compound  symmetry  method  G [GPa]
Bi$_{3}$F$_{3}$La$_{2}$  Pmmm, orthorhombic  ML-r2SCAN+rVV10  20.3